NaSb0.7Bi0.3Se2 is characterized by a room-temperature ML-estimated bulk modulus of 33 GPa.